Learned estimates of DFT results for materials that may not exist (not first-principles results):

Compound  Space group  Method  Remark  Result
Mo3Ga(110)/RuAl2(111) stack  -  ML-r2SCAN+rVV10  this method failed a lab check  work of separation 4.39 J/m²
germanium/Zn0.6875Cd0.3125S heterojunction grown on Si0.9375Ge0.0625(001)  -  ML-HSE06 with spin–orbit coupling  this method failed a lab check  electron barrier from the first layer into the second -0.16 eV
Ga2ZnIn4  R-3m, #166  ML-HSE06  -  predicted band gap 0.00 eV
amorphous Ge34In12Te54  -  ML-r2SCAN+rVV10  a learned potential made the glass  formation energy -0.04 eV/atom